Surrogate-model predictions

- wurtzite GaN, As_Ga-Cd_Ga pair: ML-predicted HSE06 binding energy (positive if they attract) (between neutral defects) 2.64 eV
- monoclinic HfO2, complex of substitutional Se on the O site and Sr at a site normally held by Hf at nearest-neighbour separation: estimated HSE06 binding energy with the Fermi level at the host's own trapped hole's level 0.58 eV
- silicon, V_Si vacancy next to a copper interstitial: surrogate HSE06 binding energy (positive if they attract) (Fermi level at mid-gap) 1.55 eV